Q: What does ML-r2SCAN give for orthorhombic YTlNa<sub>2</sub>F<sub>8</sub> (#47)?
A: The effective hole mass is 4.5 m_0.

Task: estimate the ML-r2SCAN result for tetragonal AlGa<sub>4</sub>Sr<sub>3</sub>Ba<sub>2</sub> (#115).
Answer: modulus of rigidity (G) 15.9 GPa

Q: What does ML-r2SCAN give for aluminum containing dissolved fluorine at 650 kelvin?
A: The free energy of grain boundary segregation is -0.74 eV.

Task: estimate the ML-r2SCAN+rVV10 result for tetragonal RaNa<sub>2</sub>GeS<sub>4</sub> (#82).
Answer: estimated E<sub>gap</sub> 3.08 eV